Estimated by a model fitted to DFT

ML-estimated r2SCAN+rVV10 gives R-3m BaGeF6(01-12) on I41/amd YVO4(100) a work of separation of 0.5 J/m2.
ML-estimated r2SCAN+rVV10 gives the K2O (110)/ZnTe (110) interface a work of separation of 1.1 J/m2.
ML-estimated r2SCAN+rVV10 predicts that the Ta (110)/BaSnF6 (11-20) interface (remark: this method failed a lab check: work of separation) has a work of separation of 2.6 J/m2.
ML-estimated r2SCAN+rVV10 gives the Mo3Si (111)/t-HfO2 (101) interface (remark: this method failed a lab check: work of separation) a work of separation of 2 J/m2.